Surrogate-model predictions

Within ML-predicted hybrid DFT (HSE06), the O-Mg pair (O_i–Mg_Ga) in wurtzite gallium(III) nitride [P6_3mc] is found to have a pairing energy for (Mg_Ga–O_i) (q = 0) from Mg_Ga (q = -1) + O_i (q = +1) (positive if bound) of 1.22 eV.

The Co-Ge pair (Co_i–Ge_Si) in 4H-carborundum was studied in surrogate hybrid DFT (HSE06), where its pairing energy for Fermi energy at mid-gap (positive if bound) equals -0.02 eV.

Sb on In's site next to a vacancy of O in bixbyite In2O3 [Ia-3] was studied in ML-hybrid DFT (HSE06), where its pairing energy for neutral defects (positive if bound) equals 0.27 eV.

The Co-Li pair (Co_i–Li_Mg) in rock salt magnesia was studied in surrogate hybrid DFT (HSE06), where its pairing energy for Fermi energy at mid-gap (positive if bound) equals 1.16 eV.

The S-B pair (S_O–B_Ga) in monoclinic gallia was studied in surrogate hybrid DFT (HSE06), where its pairing energy for neutral defects (positive if bound) equals 0.69 eV.

Within ML-hybrid DFT (HSE06), the Sr-Li pair (Sr_Ga–Li_Zn) in indium gallium zinc oxide [P2/m] (modeled as an ordered alloy) is found to have a pairing energy for (Li_Zn–Sr_Ga) (q = +1) from Li_Zn (q = 0) + Sr_Ga (q = +1) (positive if bound) of 0.73 eV.

Within ML-hybrid DFT (HSE06), the Na-As pair (Na_i–As_C) in cubic diamond (carbon) is found to have a pairing energy for (As_C–Na_i) (q = -1) from As_C (q = 0) + Na_i (q = +1) + 2 e⁻ (positive if bound) of 1.91 eV.

The Y-Na pair (Y_Al–Na_Al) in sapphire (aluminium oxide) was studied in ML-hybrid DFT (HSE06), where its pairing energy for neutral defects (positive if bound) equals 0.53 eV.

Within ML-estimated hybrid DFT (HSE06), the Y-Se pair (Y_Hf–Se_O) in ordered Hf0.5Zr0.5O2 [Pc] (modeled as an ordered alloy) is found to have a pairing energy for Fermi energy at mid-gap (positive if bound) of 0.08 eV.

The Li-As pair (Li_Be–As_O) in wurtzite beryllia was studied in estimated hybrid DFT (HSE06), where its pairing energy for neutral defects (positive if bound) equals 3.11 eV.

Within estimated hybrid DFT (HSE06), the Y-In pair (Y_Ga–In_Ga) in zinc blende gallium(III) antimonide is found to have a pairing energy for Fermi energy at the conduction band edge (positive if bound) of -0.03 eV.

Within ML-hybrid DFT (HSE06), the Sc-Ge pair (Sc_Si–Ge_Si) in quartz (silicon dioxide) [P3_221] is found to have a pairing energy for (Ge_Si–Sc_Si) (q = +1) from Ge_Si (q = 0) + Sc_Si (q = +1) (positive if bound) of 0.17 eV.

Fe on Ga's site next to a vacancy of P in zinc-blende GaP [F-43m] was studied in ML-hybrid DFT (HSE06), where its pairing energy for (Fe_Ga–V_P) (q = 0) from Fe_Ga (q = -1) + V_P (q = +1) (positive if bound) equals 1.13 eV.

The Y-B pair (Y_Si–B_Si) in sinoite (disilicon dinitride oxide) was studied in ML-predicted hybrid DFT (HSE06), where its pairing energy for (B_Si–Y_Si) (q = -1) from B_Si (q = -1) + Y_Si (q = 0) (positive if bound) equals 1.02 eV.

Cd on Si's site next to Hf on Si's site in ZrSiO4 [I41/amd] was studied in estimated hybrid DFT (HSE06), where its pairing energy for (Cd_Si–Hf_Si) (q = 0) from Cd_Si (q = 0) + Hf_Si (q = 0) (positive if bound) equals 0.23 eV.

The Cu-Zr pair (Cu_i–Zr_Hf) in zircon-type hafnium orthosilicate was studied in ML-estimated hybrid DFT (HSE06), where its pairing energy for (Zr_Hf–Cu_i) (q = -3) from Zr_Hf (q = -1) + Cu_i (q = -1) + e⁻ (positive if bound) equals 0.24 eV.

Within ML-estimated hybrid DFT (HSE06), the Fe-B pair (Fe_La–B_La) in hexagonal lanthanum(III) oxide is found to have a pairing energy for (B_La–Fe_La) (q = +3) from B_La (q = +2) + Fe_La (q = +1) (positive if bound) of 0.55 eV.

Within estimated hybrid DFT (HSE06), Cd on In's site next to Mg on Ga's site in CuAu-I ordered InGaAs2 [P-4m2] (an ordered alloy) is found to have a pairing energy for (Cd_In–Mg_Ga) (q = -2) from Cd_In (q = -1) + Mg_Ga (q = -1) (positive if bound) of -0.32 eV.

Within estimated hybrid DFT (HSE06), the Ni-Mn pair (Ni_i–Mn_i) in cubic indium(III) phosphide [F-43m] is found to have a pairing energy for (Mn_i–Ni_i) (q = 0) from Mn_i (q = 0) + Ni_i (q = 0) (positive if bound) of 0.34 eV.

The Cu-S pair (Cu_i–S_O) in tetragonal rutile stannic oxide was studied in estimated hybrid DFT (HSE06), where its pairing energy for (S_O–Cu_i) (q = +6) from S_O (q = +4) + Cu_i (q = +2) (positive if bound) equals -1.98 eV.

The Co-P pair (Co_i–P_Ge) in rutile germanium oxide was studied in ML-estimated hybrid DFT (HSE06), where its pairing energy for (P_Ge–Co_i) (q = +1) from P_Ge (q = +1) + Co_i (q = +1) + e⁻ (positive if bound) equals 0.84 eV.

The Se-Al pair (Se_S–Al_Zn) in sphalerite (zinc(II) sulfide) was studied in estimated hybrid DFT (HSE06), where its pairing energy for (Al_Zn–Se_S) (q = +1) from Al_Zn (q = +1) + Se_S (q = 0) (positive if bound) equals 0.07 eV.

The Se-C pair (Se_N–C_N) in wurtzite aluminium nitride was studied in estimated hybrid DFT (HSE06), where its pairing energy for (C_N–Se_N) (q = +2) from C_N (q = +1) + Se_N (q = +1) (positive if bound) equals 0.41 eV.

The N-As pair (N_i–As_Se) in zinc blende ZnSe [F-43m] was studied in ML-predicted hybrid DFT (HSE06), where its pairing energy for neutral defects (positive if bound) equals 1.18 eV.